Machine-learning estimates, not calculations

film of Sr3BiN (110) on Lu2O3 (110) | surrogate r2SCAN+rVV10 | work of separation 1.17 J/m²
film of SrSe (100) on InAs (100) | surrogate r2SCAN+rVV10 | work of separation 0.7 J/m²
film of Zr2InN (0001) on NaF (100) | surrogate r2SCAN+rVV10 (remark: this method failed a lab check: work of separation) | work of separation 0.29 J/m²
film of Mg (0001) on Cr3C (011) | surrogate r2SCAN+rVV10 | work of separation 2.86 J/m²
film of Cu2CdGeSe4 (001) on CuGaO2 (01-12) | surrogate r2SCAN+rVV10 | work of separation 0.59 J/m²
film of LaCd (100) on NbC (100) | surrogate r2SCAN+rVV10 | work of separation 2.11 J/m²
film of Li (110) on CaO (100) | surrogate r2SCAN+rVV10 (remark: this method failed a lab check: work of separation) | work of separation 0.73 J/m²
film of Cr (110) on ScNiBi (110) | surrogate r2SCAN+rVV10 (remark: this method failed a lab check: work of separation) | work of separation 2.85 J/m²
P63/mmc Be(10-11) on Fm-3m TbTe(100) | surrogate r2SCAN+rVV10 | work of separation 1.33 J/m²
film of monoclinic MoO2 (100) on ZnSnF6 (01-12) | surrogate r2SCAN+rVV10 (remark: this method failed a lab check: work of separation) | work of separation 1.37 J/m²
film of Nb4AlC3 (0001) on IrSi (101) | surrogate r2SCAN+rVV10 | work of separation 4.48 J/m²
film of Hf3Te2 (001) on 4H SiC (10-10) | surrogate r2SCAN+rVV10 (remark: this method failed a lab check: work of separation) | work of separation 0.48 J/m²
film of Mg (10-10) on Ti2GaN (10-11) | surrogate r2SCAN+rVV10 | work of separation 1.84 J/m²
Immm CsS(010) on R-3m RbLaSe2(0001) | surrogate r2SCAN+rVV10 | work of separation 0.17 J/m²
film of Pt2Si (101) on cubic GeTe (100) | surrogate r2SCAN+rVV10 (remark: this method failed a lab check: work of separation) | work of separation 1.33 J/m²
Im-3m Cr(100) on Im-3m W(100) | surrogate r2SCAN+rVV10 | work of separation 4.21 J/m²
film of Bi2Ru2O7 (110) on Mo3Ga (110) | surrogate r2SCAN+rVV10 | work of separation 3.65 J/m²
film of CuInS2 (110) on LaOF (100) | surrogate r2SCAN+rVV10 | work of separation 1.22 J/m²
Pm-3m RuAl(110) on Pnma Co2Si(001) | surrogate r2SCAN+rVV10 | work of separation 3.94 J/m²
P42/mnm RuO2(110) on Pm-3m TbMg(110) | surrogate r2SCAN+rVV10 | work of separation 5.48 J/m²
P-3m1 PtSe2(0001) on P6222 TaGe2(10-10) | surrogate r2SCAN+rVV10 | work of separation 1.27 J/m²
I41md TaP(101) on P4/nmm LaSF(001) | surrogate r2SCAN+rVV10 (remark: this method failed a lab check: work of separation) | work of separation 1.02 J/m²
film of Cu (110) on AgBr (110) | surrogate r2SCAN+rVV10 (remark: this method failed a lab check: work of separation) | work of separation 1.52 J/m²
film of TiTe2 (0001) on NaInS2 (10-11) | surrogate r2SCAN+rVV10 (remark: this method failed a lab check: work of separation) | work of separation 0.23 J/m²
film of NiSi (011) on IrGe (001) | surrogate r2SCAN+rVV10 | work of separation 2.82 J/m²
film of Bi2Te3 (0001) on Cu2CdGeS4 (010) | surrogate r2SCAN+rVV10 | work of separation 0.27 J/m²
P63/mmc Zr(10-10) on P21/c TaON(100) | surrogate r2SCAN+rVV10 (remark: this method failed a lab check: work of separation) | work of separation 3.13 J/m²
film of TaBO4 (110) on Sr2Sn (001) | surrogate r2SCAN+rVV10 | work of separation 1.03 J/m²
film of CuAl (11-2) on CuAlSe2 (101) | surrogate r2SCAN+rVV10 (remark: this method failed a lab check: work of separation) | work of separation 1.33 J/m²
film of Ag (110) on Cr3C2 (100) | surrogate r2SCAN+rVV10 | work of separation 2.56 J/m²
film of monoclinic Ga2O3 (100) on Ba2In2O5 (100) | surrogate r2SCAN+rVV10 | work of separation 1.28 J/m²
film of Li (100) on LiZnN (100) | surrogate r2SCAN+rVV10 (remark: this method failed a lab check: work of separation) | work of separation 1.47 J/m²